Properties predicted by machine learning (not simulated directly).

Compound	Functional	Remark	Result
Fm-3m NiSi2(111) on R-3c Zr3O(0001)	ML-r²SCAN+rVV10	this method failed a lab check	ideal work of separation 3.86 J/m^2
Cd0.0625Mg0.9375Se0.9375Te0.0625/AlAs, (001) orientation, at the in-plane lattice constant of Si0.25Ge0.75	ML-HSE06+SOC	this method failed a lab check	conduction band offset (AlAs relative to Cd0.0625Mg0.9375Se0.9375Te0.0625) -0.01 eV